At the ML-r²SCAN+rVV10 level, rhombohedral PbP2S6 (space group R3) shows a vibrational Helmholtz energy A_vib at 1000 K of -339 meV atom⁻¹.
At the ML-r²SCAN+U level, hexagonal CoInO3 (space group P6_3/mmc) shows a vibrational Helmholtz energy A_vib at 1000 K of -181 meV atom⁻¹.
According to ML-r²SCAN+rVV10, SiGe7Te14S2 (space group Fdd2) has a vibrational Helmholtz energy A_vib at 1000 K of -495 meV atom⁻¹.
According to ML-DFT (r2SCAN), rhombohedral Ca2NaNb3O8 (space group R3m) has a vibrational Helmholtz energy A_vib at 1000 K of -224 meV atom⁻¹.